According to ML-r2SCAN meta-GGA, CaY2HfP4 in P2/m has an electrical resistivity at 300 K of 34.9 uOhm cm.

At the ML-r2SCAN meta-GGA level, ThRu2B2C in I4/mmm shows an electrical resistivity at 300 K of 20.9 uOhm cm.

According to ML-DFT (PBEsol), ScIrIn in P-62m has an electrical resistivity at 300 K of 66 uOhm cm.

At the ML-r2SCAN meta-GGA level, Y4Ga3Al in R-3m shows an electrical resistivity at 300 K of 34.6 uOhm cm.

According to ML-PBEsol+SOC, Cu3AcS4 in I-42m has an electrical resistivity at 300 K of 68 uOhm cm.

According to ML-r2SCAN meta-GGA, La3RhSe2 in I4/mmm has an electrical resistivity at 300 K of 59 uOhm cm.

At the ML-r2SCAN meta-GGA level, Y3In10Cu2As4Pt6 in I4/mmm shows an electrical resistivity at 300 K of 30.5 uOhm cm.

At the ML-DFT (PBEsol) level, W2CH in P3m1 shows an electrical resistivity at 300 K of 13.1 uOhm cm.